Estimates for ideal, clean interfaces

tetragonal Mo₃B₂(110)/rhombohedral PtCoO₂(01-12) stack / ML-r²SCAN+rVV10 / work per unit area to separate the interface into two free surfaces 3.9 J m-2
tetragonal RbN₃(001)/tetragonal GeO₂(100) stack / ML-r²SCAN+rVV10 / work per unit area to separate the interface into two free surfaces 0.68 J m-2
Sr(001)–antifluorite-type Na₂O(110) interface / ML-r²SCAN+rVV10 (remark: this method failed a lab check: a work of adhesion's change between two substrates) / reversible work per unit area to separate the interface into two free surfaces 0.98 J m-2
tetragonal SrZnF₄(001)/cubic KI(100) stack / ML-r²SCAN+rVV10 / work per unit area to separate the interface into two free surfaces 0.34 J m-2
cubic Cu(100)/orthorhombic Pb₂OClF(010) stack / ML-r²SCAN+rVV10 (remark: this method failed a lab check: work of separation) / work per unit area to separate the interface into two free surfaces 0.62 J m-2
P4/mmm CoPt(001) on P63/mmc V2GaC(10-10) / ML-r²SCAN+rVV10 / work per unit area to separate the interface into two free surfaces 3.04 J m-2
cubic MgAu(110)/orthorhombic BeSiN₂(100) stack / ML-r²SCAN+rVV10 (remark: this method failed a lab check: work of separation) / work per unit area to separate the interface into two free surfaces 2.44 J m-2
RuAl(110)–TiSi₂(111) (C49 type) interface / ML-r²SCAN+rVV10 (remark: this method has passed no lab check, and failed one on pairs that react) / reversible work per unit area to separate the interface into two free surfaces 3.76 J m-2
P21/m ZrTe3(10-1) on Pm-3m ScPd3(110) / ML-r²SCAN+rVV10 / work per unit area to separate the interface into two free surfaces 2.14 J m-2
trigonal Ta₂C(0001)/tetragonal TiAlN₂(001) [rock salt (100)] stack / ML-r²SCAN+rVV10 / work per unit area to separate the interface into two free surfaces 3.04 J m-2
cubic LaCd(110)/orthorhombic InPO₄(112) stack / ML-r²SCAN+rVV10 (remark: this method failed a lab check: work of separation) / work per unit area to separate the interface into two free surfaces 2.53 J m-2
Pt3Sn(111) on WO3(−101) (monoclinic tungsten trioxide structure) / ML-r²SCAN+rVV10 (remark: this method failed a lab check: a work of adhesion's change between two substrates) / reversible work per unit area to separate the interface into two free surfaces 0.63 J m-2
cubic Co(111)/cubic CoO(100) stack / ML-r²SCAN+rVV10 (remark: this method failed a lab check: work of separation) / work per unit area to separate the interface into two free surfaces 1.19 J m-2
Cmcm CaAg(001) on Pm-3m HoTl(110) / ML-r²SCAN+rVV10 / work per unit area to separate the interface into two free surfaces 1.61 J m-2
orthorhombic Nb₂C(100)/cubic KI(110) stack / ML-r²SCAN+rVV10 (remark: this method failed a lab check: work of separation) / work per unit area to separate the interface into two free surfaces 0.87 J m-2
orthorhombic ZrSi₂(001)/TiO₂(100) [P4₂/mnm] stack / ML-r²SCAN+rVV10 (remark: this method failed a lab check: work of separation) / work per unit area to separate the interface into two free surfaces 1.28 J m-2
Pt(001)–M′-fergusonite-type YTaO₄(−111) interface / ML-r²SCAN+rVV10 (remark: this method failed a lab check: a work of adhesion's change between two substrates) / reversible work per unit area to separate the interface into two free surfaces 1.07 J m-2
hexagonal Dy(10-11)/orthorhombic Y₃TaO₇(110) stack / ML-r²SCAN+rVV10 (remark: this method failed a lab check: work of separation) / work per unit area to separate the interface into two free surfaces 2.13 J m-2
orthorhombic NiSb₂(010)/tetragonal FePd(101) stack / ML-r²SCAN+rVV10 / work per unit area to separate the interface into two free surfaces 2.02 J m-2
P63/mmc Re(10-10) on P4mm BaTiO3(210) / ML-r²SCAN+rVV10 (remark: this method failed a lab check: work of separation) / work per unit area to separate the interface into two free surfaces 2.2 J m-2
tetragonal KInTe₂(110)/tetragonal MgH₂(101) stack / ML-r²SCAN+rVV10 / work per unit area to separate the interface into two free surfaces 0.46 J m-2
Cmcm TiSi2(021) on Fm-3m Rh2P(111) / ML-r²SCAN+rVV10 / work per unit area to separate the interface into two free surfaces 2.98 J m-2
hexagonal Hf(10-10)/hexagonal Re(10-10) stack / ML-r²SCAN+rVV10 / work per unit area to separate the interface into two free surfaces 5.3 J m-2
Ca(001)–tugarinovite-type MoO₂(100) interface / ML-r²SCAN+rVV10 (remark: this method has passed no lab check, and failed one on pairs that react) / reversible work per unit area to separate the interface into two free surfaces 2.44 J m-2